Values estimated by a neural network for known or invented materials (not first-principles results)

CaPtTeO<sub>6</sub> in P-31c | ML-r²SCAN | birefringence: 0.426
Sr<sub>4</sub>CaTe<sub>5</sub> in I4/mmm | ML-r2SCAN and r2SCAN+rVV10 | birefringence: 0.002
Rb<sub>3</sub>NaCr<sub>4</sub>Hg<sub>4</sub>F<sub>24</sub> in P1 | ML-HSE06 | birefringence: 0.048
Ni<sub>4</sub>O(PO<sub>4</sub>)<sub>2</sub> in P2<sub>1</sub>/c | ML-HSE06 | birefringence: 0.027
BaCoF4 in I4/mcm | ML-r2SCAN and HSE06 | birefringence: 0.012
tricobalt tetraselenide in Fd-3m | ML-r²SCAN | birefringence: 0.010
PCN<sub>4</sub>H<sub>4</sub> in P-1 | ML-HSE06 | birefringence: 0.177
Tl<sub>4</sub>V<sub>2</sub>O<sub>11</sub> in Cm | ML-r²SCAN | birefringence: 0.145
MnGa<sub>2</sub>MoO<sub>8</sub> in Cmmm | ML-HSE06 | birefringence: 0.462
KLaSnTe<sub>4</sub> in P2<sub>1</sub> | ML-HSE06 | birefringence: 0.461
HfBi<sub>2</sub>PtO<sub>6</sub> in R3 | ML-r²SCAN | birefringence: 0.077
Pb<sub>5</sub>Zr<sub>3</sub>Ge<sub>2</sub>O<sub>15</sub> in Cmm2 | ML-HSE06 | birefringence: 0.031
Sr<sub>3</sub>TaON<sub>3</sub> in R3m | ML-r2SCAN, of the electrons alone, at long wavelengths | birefringence: 0.045
Al<sub>2</sub>HgBAs<sub>4</sub>P in P-1 | ML-r2SCANh, of the electrons alone, at long wavelengths | birefringence: 0.385
KP4N7 in C2/c | ML-HSE06 | birefringence: 0.067
CsNa<sub>2</sub>BN<sub>2</sub> in I4/mmm | ML-r²SCAN | birefringence: 0.130